README: all listed values are machine-learned estimates of what the stated method would give and should not be cited as calculations or measurements. Some random noise has been added.

The ML-predicted hybrid DFT (HSE06) number for the binding energy (positive if they attract) (between neutral defects) of Cl on Si's site next to Cr on Si's site in diamond cubic Si (Fd-3m) is about 2.0 eV.
The predicted E_bind (isolated defects minus complex) for neutral defects for Br substituting for Ge complexed with Li at an interstitial site in zinc blende SiGe (F4̄3m, ordered alloy phase), using ML-predicted hybrid DFT (HSE06), is 0.6 eV.
In ML-predicted hybrid DFT (HSE06), the interstitial trapping energy (energy before capture minus energy after, neutral charge states throughout) associated with an extra chlorine atom between lattice sites trapped by the S2V complex in diamond-cubic germanium is 2.99 eV.
In the case of the (Zr$_{i}$–B$_{Ge}$) defect complex in germanium (Ge), the E$_{b}$ (neutral pair from neutral constituents, isolated defects minus complex) from ML-predicted hybrid DFT (HSE06) is 1.1 eV.
As for a monovacancy with one Zn substituted in its first shell in Si-I with an extra tungsten atom between lattice sites attached (remark: all defects neutral), the stepwise interstitial binding energy with ML-predicted hybrid DFT (HSE06) comes out at 3.0 eV.
According to ML-predicted hybrid DFT (HSE06), the binding energy of the complex (neutral defects, isolated defects minus complex) for the zinc-boron pair (ZnGe–BGe) in α-Ge equals 0.20 eV.
ML-predicted hybrid DFT (HSE06) | the $\mathrm{Ca_{Si}}$-$\mathrm{Cu_{i}}$ complex in zinc-blende Si$_{0.5}$Ge$_{0.5}$ (an ordered alloy) | binding energy (positive if they attract) (between neutral defects) | about 1.9 eV
As for the complex formed when an interstitial chlorine atom joins a complex of one vacancy and two Bi on adjoining lattice sites in diamond cubic Si (Fd-3m), the trap binding energy (last interstitial only, all species neutral, positive if trapped) with ML-predicted hybrid DFT (HSE06) comes out at 3.27 eV.
The ML-predicted hybrid DFT (HSE06) value of the pair binding energy (neutral pair from neutral constituents, > 0 is attractive) for Cr on Ge's site next to P on Ge's site in zinc-blende SiGe (F-43m, an ordered alloy) is 1.3 eV.
For the Eb (positive if bound) for neutral pair from neutral constituents of the complex formed by a chlorine interstitial and a hydrogen interstitial in α-Ge, ML-predicted hybrid DFT (HSE06) yields 1.0 eV.
The ML-predicted hybrid DFT (HSE06) number for the attachment energy (one extra neutral interstitial joining a neutral cluster, positive if bound) of diamond-cubic Ge containing one palladium atom in an interstitial position attached to a cluster of three Al substituted next to a vacancy is about 3.47 eV.
Result for the N-F pair (N_Si–F_Ge) in zinc-blende Si0.5Ge0.5 (chemically ordered alloy), ML-predicted hybrid DFT (HSE06) level, binding energy for neutral defects (> 0 is attractive): about 1.8 eV.
Modelling a nearest-neighbor Moᵢ–Ruᵢ pair in diamond cubic Si (Fd3̄m) with ML-predicted hybrid DFT (HSE06), one finds that the complex binding energy (neutral defects, > 0 is attractive) is 0.85 eV.
